{"formula": "Be3PoTe2", "sg": "Imm2", "xc": "ML-HSE06", "predicted band gap [eV]": 2.31}
{"formula": "ZrZn2 in contact with 3C-SiC(110)", "xc": "ML-r²SCAN", "interface energy [J/m²]": 1.76}